Task: estimate the ML-r2SCAN meta-GGA result for the a-HfO₂/Os₃Ta interface, interfacial oxygen 4.5 nm⁻² (remark: a learned potential made the glass; this method failed a lab check).
Answer: metal gate effective work function 4.54 eV